Rough figures, taken from calculations and perturbed at random

{"compound": "cubic diamond (C)", "system": "nearest-neighbor pair of substitutional Mg on the C sublattice and Ge substituting for C", "method": "approximate HSE06", "transition level above valence band (+1/0) [eV]": 0.23}